# Estimates from a network trained on simulations for materials that may not exist (not first-principles results)

| crystal | space group | theory | onset of direct absorption at 1 per μm [eV] |
|---|---|---|---|
| Mo2O11V2 | Pmn21 | ML-r²SCAN shifted to the HSE06 gap | 3.2 |
| Sn2BrCl3 | C2221 | ML-r²SCAN shifted to the HSE06 gap | 3.7 |
| Ru2SrTe5 | P21/c | ML-r²SCAN shifted to the HSE06 gap | 1.1 |
| NaS7SnY3 | P63 | ML-r²SCAN shifted to the HSE06 gap | 3.1 |
| As4Sb3Se3Si6Th2 | C2 | ML-r²SCAN+rVV10 shifted to the HSE06 gap | 1.5 |
| Cl6Mn2PuSe6 | Cm | ML-r²SCAN+rVV10 shifted to the HSE06 gap | 1.2 |
| K3O6PaPb2 | P1 | ML-r²SCAN shifted to the HSE06 gap | 4.1 |
| Ba2SnNpS4 | P2/m | ML-r²SCAN+rVV10 shifted to the HSE06 gap | 1.5 |
| CdCl6K2Np | R3 | ML-r²SCAN+rVV10 shifted to the HSE06 gap | 2.6 |
| Mn2MoNbO12V4 | P21/c | ML-r²SCAN+U shifted to the HSE06 gap | 1.8 |
| O9P2S2 | Cc | ML-r²SCAN shifted to the HSE06 gap | 6.3 |
| Ba2Cu2F11Ga | P32 | ML-r²SCAN shifted to the HSE06 gap | 5.4 |
| AgCl8Mn2Na3 | P-3m1 | ML-r²SCAN+U+rVV10 shifted to the HSE06 gap | 5.2 |
| K4Eu2Si2Te5Se5 | C2/m | ML-r²SCAN+rVV10 shifted to the HSE06 gap | 1.3 |
| AgLaO4Se | C2/m | ML-r²SCAN shifted to the HSE06 gap | 4.4 |
| MgRuS2 | P-3m1 | ML-r²SCAN+rVV10 shifted to the HSE06 gap | 1.9 |